Rough figures, taken from calculations and perturbed at random.

The approximate HSE06 data give the binding energy of the complex (positive if bound) for (Hf_Ga–Li_Ga)^{-} formed from Hf_Ga^{+} + Li_Ga^{2-} for Hf on Ga's site next to Li on Ga's site in β-Ga2O3 (C2/m) as 1.17 eV.
The approximate HSE06 prediction for the binding energy of the complex (positive if bound) for Fermi level at the host's own trapped hole's level of the O-vacancy pair (O_F–V_F) in CaF2 (Fm-3m, no. 225) (remark: the host may rearrange around O_F–v_F(+2); the host may rearrange around O_F(+2)) is about -0.8 eV.
The entry for the F-vacancy pair (F_O–V_In) in cubic In2O3 (remark: the host may rearrange around F_O–v_In(+2); the host may rearrange around v_In(+1)) records the approximate PBE0 binding energy of the complex (positive if bound) for (F_O–V_In)^{2+} formed from F_O^{+} + V_In^{+} as 0.90 eV.
The value we adopt for the approximate HSE06 binding energy of the complex (positive if bound) for Fermi level at the host's own trapped hole's level of the Al-Sc pair (Al_Zr–Sc_Hf) in ordered Hf0.5Zr0.5O2 (Pc, no. 7, ordered alloy phase) (remark: Al_Zr–Sc_Hf(+2) can rearrange into a lower defect; the host may rearrange around Al_Zr–Sc_Hf(+2); Al_Zr–Sc_Hf can rearrange into a lower defect; the host may rearrange around Al_Zr(+1); the host may rearrange around Sc_Hf(+1)) is about 1.2 eV.
Entry for the Sn-vacancy pair (Sn_In–V_In) in zincblende InP (remark: Sn_In–v_In(0) can rearrange into a lower defect; Sn_In–v_In can rearrange into a lower defect; v_In can rearrange into a lower defect): approximate r2SCAN binding energy of the complex (positive if bound) for (Sn_In–V_In)^{0} formed from Sn_In^{+} + V_In^{-} = 0.43 eV.
In the approximate PBE0 description of the Ga-vacancy pair (Ga_Al–V_O) in corundum (Al2O3), the binding energy of the complex (positive if bound) for (Ga_Al–V_O)^{-} formed from Ga_Al^{-} + V_O^{0} is about 1.6 eV.
For the binding energy of the complex (positive if bound) for (N_O–Zn_In)^{3+} formed from N_O^{4+} + Zn_In^{-} for the N-Zn pair (N_O–Zn_In) in bixbyite In2O3, the approximate r2SCAN value is about 2.61 eV.
Note on the Sr-Ta pair (Sr_Hf–Ta_Hf) in m-HfO2 (remark: the host may rearrange around Sr_Hf–Ta_Hf(+2); the host may rearrange around Sr_Hf(+1)): binding energy of the complex (positive if bound) for (Sr_Hf–Ta_Hf)^{2+} formed from Sr_Hf^{+} + Ta_Hf^{+} with approximate PBE0 is -0.97 eV.
The value we adopt for the approximate HSE06 binding energy of the complex (positive if bound) for (N_O–Ti_Mg)^{-} formed from N_O^{-} + Ti_Mg^{0} of the N-Ti pair (N_O–Ti_Mg) in MgO (Fm-3m, no. 225) is 0.5 eV.
For the binding energy of the complex (positive if bound) for (Zn_Ga–Be_i)^{+} formed from Zn_Ga^{-} + Be_i^{2+} of the Zn-Be pair (Zn_Ga–Be_i) in α-GaN, approximate r2SCAN yields 1.6 eV.
For reference, the approximate PBE0 binding energy of the complex (positive if bound) for (La_Ca–V_F)^{0} formed from La_Ca^{+} + V_F^{-} for La on Ca's site next to a vacancy of F in CaF2 (Fm-3m) is about 1.09 eV.
